ML-DFT (r2SCAN) gives amorphous germanium-silicon-selenium (42 at.% Ge, 14 at.% Si and 44 at.% Se) (remark: a learned potential made the glass) a static dielectric constant of 15.7.
ML-DFT (r2SCAN) gives a-Zr27.3Sr9.1O63.6 (remark: a learned potential made the glass) a static dielectric constant of 20.1.
ML-DFT (r2SCAN) predicts that a-Te29.3Zn6O64.7 (remark: a learned potential made the glass) has a static dielectric constant of 20.7.
ML-DFT (r2SCAN) gives amorphous germanium-tellurium-selenium (29 at.% Ge, 39 at.% Te and 32 at.% Se) (remark: a learned potential made the glass) a static dielectric constant of 15.6.